{"compound": "β-MoTe2(001)/orthorhombic AlInN2(010) [wurtzite (10-10)]", "method": "ML-r²SCAN+rVV10 with HSE06 band edges", "remark": "this method failed a lab check", "Schottky barrier Φn [eV]": 1.26}
{"compound": "single-layer WSSe (Se side down) in contact with Nb2CS2", "method": "ML-r²SCAN+rVV10 with HSE06 band edges", "remark": "this method failed a lab check", "Schottky barrier Φn [eV]": 1.97}